Estimates, from a fitted model

Columns: ML-estimated fundamental band gap [eV]; ML-estimated coefficient of thermal conductivity [W/(cm K)]; ML-estimated volume per atom [Å³]; ML-estimated Debye θ [K]
Sr8.007Ge2.043Bi7.8695Al0.0795Se24: 0.73 0.00459 28 190
VMoPO7: 1.8 0.0374 12.8 410
ZnHg2.85Cd0.15Se2Cl4: 2.3 0.00387 27 140
Sr2Zn2TeSO2: 2.6 0.0175 21 270
GaPH4S6: 3.4 0.0179 18.5 240
Ag2Si2S5: 3.0 0.0075 21 220
SnGe2Te4: 0.48 0.0135 30 160
KSe2PO7: 5.0 0.0165 14.6 310
TbN0.96O0.04: 1.5 0.090 14.8 460
Rb3Zr3AsSe9: 1.3 0.0066 29 180
Sn0.92In0.08S: 1.1 0.0088 25 220
Cu2Ga2GeS6: 2.3 0.0202 19.6 320
CdFe2Se4: 0.58 0.0283 23 190
Zn1.02Cu2.06Si0.41Ge0.5586Bi0.0114Se4: 1.6 0.0180 22 270
Cd0.9Ba0.1S: 2.4 0.0243 25 210
KF3: 3.7 0.0135 15.7 230
Sb2S2.94Se0.06: 1.7 0.0107 24 210
Ni0.9Fe0.1O: 3.7 0.130 9.3 590
Te4Mg2Ge: 0.9 0.0125 31 190
V2Ga3Si3O12: 2.8 0.0394 10.8 560
Al0.25Rh0.75O2: 0.76 0.105 10.1 560
LiPrSiS4: 3.5 0.0119 21 300
KBaP3O9: 7.5 0.0132 15.0 360
BaNa2SiSe4: 3.3 0.0101 27 210